To the reader: each result here is what a machine-learned model estimates the named functional would give, not a calculation or measurement. Some random noise has been added.

The pair dissociation energy (energy needed to split the neutral pair into isolated neutral defects) for a defect pair in polar orthorhombic HfO2 with a single Ru atom replacing Hf next to H occupying one O site, according to surrogate HSE06, is about 1.2 eV.
Estimated defect-defect binding energy for the B_i defect and Be occupying one Si site on neighbouring sites in SiGe, ordered as zinc blende (the real alloy is random) (remark: all defects neutral) (surrogate HSE06): 1.9 eV.
The surrogate r2SCAN value of the bulk-to-interface segregation energy for amorphous Tm0.7Al0.3O0.91N0.39 on SiGe3(001) with a single O interstitial at the interface (remark: an idealized interface; a learned potential made the glass) is -1.4 eV.
At the surrogate r2SCAN level, the relaxed film-substrate work of separation for the Cr(110)/sinoite-type Si2N2O(110) interface after the addition of 4.0 Zr atoms per square nanometre (remark: not checked against measurements) is 2.9 J/m².
Note on Al(111) on MoSi2(101) (molybdenum disilicide structure) with B at 13.6 atoms per nm² between them (remark: this method has passed no lab check, and failed one on pairs that react): work of separation (relaxed separated slabs minus the joined interface, per unit area, with the impurity on its preferred side) with surrogate r2SCAN+rVV10 is 2.11 J/m2.
Turning to the nearest-neighbour pair of a single Pt interstitial and the Ti-on-Ca substitution in CaF2 (Fm-3m), the surrogate HSE06 pair dissociation energy (energy needed to split the neutral pair into isolated neutral defects) amounts to 2.3 eV.
Surrogate r2SCAN+rVV10 puts the work of adhesion (energy per area to part the interface into relaxed surfaces, leaving the impurity where the energy is lower) for the TiN(001)/Al-ended V2AlC(0001) (211 MAX structure) interface with B at an areal density of 10.4 nm^-2 (remark: this method has passed no lab check, and failed one on pairs that react) at 2.1 J/m2.
We report the surrogate r2SCAN relaxed adhesion energy (work per area to split the interface, minimized over which surface keeps the impurity) for Al-ended Ti2AlN(0001) (211 MAX structure) coated with TiAl(101), with 0.93 ML of Al at the boundary (remark: not checked against measurements) as 1.90 J/m².
For Cu at an interstitial site placed at the ErSb-on-SiGe(110) interface (remark: an idealized interface), the best-site segregation energy (interface minus semiconductor interior) expected from surrogate r2SCAN is about -2.0 eV.
We report the surrogate HSE06 incremental interstitial binding energy for the complex formed when one F atom in an interstitial position joins a vacant site bordered by one Si in substitutional positions in germanium (remark: all defects neutral) as 2.4 eV.
Within surrogate r2SCAN, the segregation energy (best interface site versus semiconductor bulk, negative values favour pile-up) for a substitutional Mg atom at the junction of ErSi (CrB type) and SiGe(001) (remark: an idealized interface) comes to about -1.87 eV.
